Estimates, from a fitted model

# ML-estimated formation enthalpy [eV/at.]; ML-estimated bulk modulus [GPa]
KBrO₂ (Imm2, No. 44): -0.8 20
MoDyCl₇: -1.7 16
YPd (Pnma): -0.9 90
CsC₂: 0.03 19
Mn₃Ni₂O₈: -1.7 170
FeCdSiO₄F: -2.3 120
BiS0.86Se0.14I: -0.39 24
AlIn (P6/mmm): 0.02 55
LaGa11: -0.25 69
Cd2P6: -0.15 59
SIrO₅: -1.1 59
Zr3N2 (R-3m): -1.6 190
Ru3Sm: -0.07 170
Pd₃B₄: -0.20 210
Zn₂NF: -1.1 100
Zr₆Si₂₃: -0.44 120
CdMnKBr₂Cl₃: -1.5 18
WAg₅IO₉: -0.75 70
V₄Tb: 0.03 100
HfAl₁.₀₂Zn₁.₉₈: -0.41 110
InCl₃: -1.4 13
Gd₀.₈Y₀.₂CoO₂.₉₆₈: -2.6 190
Cu8SnTe6: -0.17 53